## Y5Si2Bi2 (Cmce, orthorhombic)
ML-r²SCAN+rVV10 results
shear modulus: 37.4 GPa

## Si1−xGex (x = 0.78125)–Si1−xGex (x = 0.5) heterointerface (substrate: Si0.25Ge0.75(001))
ML-HSE06 with spin–orbit coupling results
remark: this method failed a lab check
hole barrier from the first layer into the second: 0.19 eV

## melt-quenched amorphous (SnO2)0.464(Al2O3)0.225(SiO2)0.212(In2O3)0.099
ML-r²SCAN+rVV10 results
remark: a learned potential made the glass
formation energy: -2.39 eV/atom

## NaLiBi2F8 (Cmcm, orthorhombic)
ML-DFT-r2SCAN results
electron effective mass: 1.00 m_e

## Ra2H2O (Ibam, orthorhombic)
ML-HSEsol results
remark: without LO-TO splitting
highest zone-center phonon: 904 cm-1

## (102) Tb2GeSe4 surface (Fmm2, orthorhombic)
an ML model of the study of adsorption in HSE06 (starting from r²SCAN's structures) results
adsorption energy of O by HSE06: 0.32 eV

## Bi4GaZr4O14(AsO4) (P1)
ML-r²SCANh results
formation energy: -2.38 eV/atom

## Tm3AlO6 (P2_1/c, monoclinic)
ML-GW (G0W0@r²SCAN) results
remark: 4f levels left out
predicted band gap: 7.66 eV

## interface between crystalline NbRh and HfSiO4, with 7 interfacial O atoms per nm²
ML-DFT-r2SCAN results
remark: a learned potential made the glass
unrelaxed work of separation: 1.92 J/m²

## t-ZrO2(001)/rhombohedral LiPb(11-20)
ML-r²SCAN+rVV10 results
remark: this method failed a lab check
work of separation: 1.03 J/m²

## amorphous Ti43Zr43Nb14 oxide
ML-r²SCAN with HSE06's shift results
remark: a learned potential made the glass; this method failed a lab check
predicted Tauc gap: 4.20 eV

## CsKCa2H6 (Fm-3m, cubic)
ML-DFT-r2SCAN results
formation energy: -0.45 eV/atom

## melt-quenched amorphous (TeO2)0.734(Nb2O5)0.266
ML-r²SCAN+rVV10 results
remark: a learned potential made the glass
Young's modulus: 56 GPa

## (11-22) Ni2InSb surface (P-6m2, hexagonal)
ML-r²SCAN+rVV10 results
surface energy: 1.44 J/m2

## Al3BN4 (Cm, monoclinic)
ML-DD-RSH-CAM results
predicted band gap: 6.09 eV

## melt-quenched amorphous Ga6Ge77Te17
ML-DFT-r2SCAN results
remark: a learned potential made the glass
static dielectric constant: 23.8

## (10-10) AlRhAs surface (P-62m, hexagonal)
ML-DFT-r2SCAN results
adsorption energy of S by r2SCAN: -1.30 eV

## W on amorphous ZrO2
ML-DFT-r2SCAN results
remark: a learned potential made the glass
unrelaxed work of separation: 3.20 J/m²

## trigonal Co2AlSi2(0001)/tetragonal SrWO4(101)
ML-r²SCAN+rVV10 results
remark: this method failed a lab check
work of separation: 0.58 J/m²

## MgGa2GeN4 (I-42m, tetragonal), Ga-site Ni (Ni_Ga), defect formation energy minimized over growth conditions
ML-r²SCAN with HSE06 band edges results
remark: further charges may be stable
formation energy with Fermi level in mid gap: 3.07 eV

## ordered Sc0.8Al0.2N (I4/m, tetragonal)
ML-DFT-r2SCAN results
static dielectric constant: 53.4

## (0001) KY2SbTe2 surface (P-3m1, trigonal)
ML-r²SCAN+rVV10 results
ionization potential: 1.48 eV

## (100) Rb2NaVCl6 surface (C2/m, monoclinic), from the bulk band edges
ML-DFT-HSE06 results
ionization potential: 6.82 eV

## (111) Ti3C2 surface (P4/mbm, tetragonal)
ML-DFT-r2SCAN results
surface energy: 2.55 J/m2